triclinic Al2Ge2Ir15Si9Sr [P1, no. 1] / ML-DFT-r2SCAN / predicted bandgap 0.00 eV
monoclinic CaCuFO4V [C2/c, no. 15], H in an interstitial position (H_i) / ML-DD-RSH-CAM (remark: further charges may be stable) / ε(0/-) − E_v 4.63 eV